Surrogate-model predictions for real and hypothetical materials (not first-principles results).

GaAs0.875P0.125/In0.875Ga0.125P heterostructure grown on GaAs(001)
functional: ML-HSE06 + spin-orbit coupling
remark: this method failed a lab check
band offset CBM(In0.875Ga0.125P) − CBM(GaAs0.875P0.125): -0.2 eV

AlP/Al0.5625Ga0.4375As0.6875P0.3125 on AlP(001)
functional: ML-HSE06 + spin-orbit coupling
remark: this method failed a lab check
band offset CBM(Al0.5625Ga0.4375As0.6875P0.3125) − CBM(AlP): 0.3 eV

Al0.8125Ga0.1875As0.4375P0.5625/Si0.03125Ge0.96875 on InP(110)
functional: ML-HSE06 + spin-orbit coupling
remark: this method failed a lab check
band offset CBM(Si0.03125Ge0.96875) − CBM(Al0.8125Ga0.1875As0.4375P0.5625): -0.4 eV

Si0.125Ge0.875/Ge heterostructure grown on GaAs(001)
functional: ML-HSE06 + spin-orbit coupling
remark: this method failed a lab check
band offset CBM(Ge) − CBM(Si0.125Ge0.875): 0.0 eV

In0.75Al0.25P0.9375Sb0.0625/Cd0.375Mg0.625S heterostructure grown on InP(110)
functional: ML-HSE06 + spin-orbit coupling
remark: this method failed a lab check
band offset CBM(Cd0.375Mg0.625S) − CBM(In0.75Al0.25P0.9375Sb0.0625): 0.1 eV

InAs0.4375P0.5625/In0.625Al0.25Ga0.125As0.8125P0.1875 heterostructure grown on GaSb(001)
functional: ML-HSE06 + spin-orbit coupling
remark: this method failed a lab check
band offset CBM(In0.625Al0.25Ga0.125As0.8125P0.1875) − CBM(InAs0.4375P0.5625): 0.1 eV

In0.25Al0.75N/Al0.0625Ga0.9375N heterostructure grown on Cd0.25Zn0.75O(0001)
functional: ML-HSE06 + spin-orbit coupling
remark: this method failed a lab check
band offset CBM(Al0.0625Ga0.9375N) − CBM(In0.25Al0.75N): -0.2 eV

GaAs0.375Sb0.625/In0.25Al0.75As0.1875Sb0.8125 heterostructure grown on GaAs0.375Sb0.625(001)
functional: ML-HSE06 + spin-orbit coupling
remark: this method failed a lab check
band offset CBM(In0.25Al0.75As0.1875Sb0.8125) − CBM(GaAs0.375Sb0.625): 0.5 eV

GaAs/Al0.5Ga0.5As0.75P0.25 heterostructure grown on GaAs0.5P0.5(001)
functional: ML-HSE06 + spin-orbit coupling
remark: this method failed a lab check
band offset CBM(Al0.5Ga0.5As0.75P0.25) − CBM(GaAs): 0.0 eV

AlP0.0625Sb0.9375/AlAs0.125Sb0.875 heterostructure grown on InP(110)
functional: ML-HSE06 + spin-orbit coupling
remark: this method failed a lab check
band offset CBM(AlAs0.125Sb0.875) − CBM(AlP0.0625Sb0.9375): 0.0 eV

AlSb/In0.8125Al0.0625Ga0.125As0.5P0.5 on In0.3125Al0.6875Sb(001)
functional: ML-HSE06 + spin-orbit coupling
remark: this method failed a lab check
band offset CBM(In0.8125Al0.0625Ga0.125As0.5P0.5) − CBM(AlSb): -1.2 eV

Hg0.125Mg0.875S0.9375Te0.0625/Hg0.125Cd0.875Te heterostructure grown on HgTe(001)
functional: ML-HSE06 + spin-orbit coupling
remark: this method failed a lab check
band offset CBM(Hg0.125Cd0.875Te) − CBM(Hg0.125Mg0.875S0.9375Te0.0625): 0.0 eV

In0.125Al0.875P/Al0.625Ga0.375As0.75Sb0.25 heterostructure grown on GaAs(001)
functional: ML-HSE06 + spin-orbit coupling
remark: this method failed a lab check
band offset CBM(Al0.625Ga0.375As0.75Sb0.25) − CBM(In0.125Al0.875P): 0.5 eV

Al0.875Ga0.125P/Al0.9375Ga0.0625As0.3125P0.6875 heterostructure grown on GaP(001)
functional: ML-HSE06 + spin-orbit coupling
remark: this method failed a lab check
band offset CBM(Al0.9375Ga0.0625As0.3125P0.6875) − CBM(Al0.875Ga0.125P): 0.0 eV

AlAs0.0625P0.9375/Al0.0625Ga0.9375P heterostructure grown on In0.0625Ga0.9375P(001)
functional: ML-HSE06 + spin-orbit coupling
remark: this method failed a lab check
band offset CBM(Al0.0625Ga0.9375P) − CBM(AlAs0.0625P0.9375): 0.5 eV

Hg0.375Cd0.625S/Zn0.4375Mg0.5625Se heterostructure grown on InP(001)
functional: ML-HSE06 + spin-orbit coupling
remark: this method failed a lab check
band offset CBM(Zn0.4375Mg0.5625Se) − CBM(Hg0.375Cd0.625S): 1.4 eV

In0.125Al0.8125Ga0.0625As0.0625P0.9375/AlP heterostructure grown on InP(001)
functional: ML-HSE06 + spin-orbit coupling
remark: this method failed a lab check
band offset CBM(AlP) − CBM(In0.125Al0.8125Ga0.0625As0.0625P0.9375): -0.1 eV

AlSb/In0.125Al0.1875Ga0.6875As0.125Sb0.875 heterostructure grown on GaSb(001)
functional: ML-HSE06 + spin-orbit coupling
remark: this method failed a lab check
band offset CBM(In0.125Al0.1875Ga0.6875As0.125Sb0.875) − CBM(AlSb): -0.5 eV

Si/Si0.6875Ge0.25Sn0.0625 heterostructure grown on Si0.75Ge0.25(001)
functional: ML-HSE06 + spin-orbit coupling
remark: this method failed a lab check
band offset CBM(Si0.6875Ge0.25Sn0.0625) − CBM(Si): 0.2 eV

In0.3125Ga0.6875P/MgS0.5Se0.5 heterostructure grown on Ge(110)
functional: ML-HSE06 + spin-orbit coupling
remark: this method failed a lab check
band offset CBM(MgS0.5Se0.5) − CBM(In0.3125Ga0.6875P): 0.3 eV

InAs0.125P0.875/AlSb heterostructure grown on InP(001)
functional: ML-HSE06 + spin-orbit coupling
remark: this method failed a lab check
band offset CBM(AlSb) − CBM(InAs0.125P0.875): 0.6 eV

InSb/Cd0.875Mg0.125Se heterostructure grown on InP(001)
functional: ML-HSE06 + spin-orbit coupling
remark: this method failed a lab check
band offset CBM(Cd0.875Mg0.125Se) − CBM(InSb): -0.3 eV

Hg0.375Cd0.625Te/Hg0.375Cd0.625S0.25Te0.75 heterostructure grown on CdTe(001)
functional: ML-HSE06 + spin-orbit coupling
remark: this method failed a lab check
band offset CBM(Hg0.375Cd0.625S0.25Te0.75) − CBM(Hg0.375Cd0.625Te): -0.2 eV

Si0.28125Ge0.71875/Si0.4375Ge0.5625 on Ge(001)
functional: ML-HSE06 + spin-orbit coupling
remark: this method failed a lab check
band offset CBM(Si0.4375Ge0.5625) − CBM(Si0.28125Ge0.71875): -0.2 eV

Al0.875Ga0.125Sb/Zn0.4375Cd0.5625Se heterostructure grown on InP(001)
functional: ML-HSE06 + spin-orbit coupling
remark: this method failed a lab check
band offset CBM(Zn0.4375Cd0.5625Se) − CBM(Al0.875Ga0.125Sb): -0.8 eV

In0.75Ga0.25As0.8125Sb0.1875/GaSb heterostructure grown on InP(001)
functional: ML-HSE06 + spin-orbit coupling
remark: this method failed a lab check
band offset CBM(GaSb) − CBM(In0.75Ga0.25As0.8125Sb0.1875): 0.9 eV

In0.0625Al0.1875Ga0.75Sb/GaSb heterostructure grown on InSb(001)
functional: ML-HSE06 + spin-orbit coupling
remark: this method failed a lab check
band offset CBM(GaSb) − CBM(In0.0625Al0.1875Ga0.75Sb): -0.1 eV

Zn0.1875Cd0.3125Mg0.5S/Si0.9375Ge0.0625 heterostructure grown on Si0.875Sn0.125(110)
functional: ML-HSE06 + spin-orbit coupling
remark: this method failed a lab check
band offset CBM(Si0.9375Ge0.0625) − CBM(Zn0.1875Cd0.3125Mg0.5S): -0.3 eV

Al0.125Ga0.875N/In0.125Al0.4375Ga0.4375N heterostructure grown on GaN(10−10)
functional: ML-HSE06 + spin-orbit coupling
remark: this method failed a lab check
band offset CBM(In0.125Al0.4375Ga0.4375N) − CBM(Al0.125Ga0.875N): 0.0 eV

In0.125Al0.5Ga0.375As/In0.125Ga0.875Sb heterostructure grown on In0.85Ga0.15As(110)
functional: ML-HSE06 + spin-orbit coupling
remark: this method failed a lab check
band offset CBM(In0.125Ga0.875Sb) − CBM(In0.125Al0.5Ga0.375As): 0.5 eV

Zn0.875Cd0.0625Mg0.0625Se/InP heterostructure grown on InP(001)
functional: ML-HSE06 + spin-orbit coupling
remark: this method failed a lab check
band offset CBM(InP) − CBM(Zn0.875Cd0.0625Mg0.0625Se): -0.3 eV

AlAs0.0625P0.9375/Si0.40625Ge0.59375 heterostructure grown on Ge(110)
functional: ML-HSE06 + spin-orbit coupling
remark: this method failed a lab check
band offset CBM(Si0.40625Ge0.59375) − CBM(AlAs0.0625P0.9375): 0.2 eV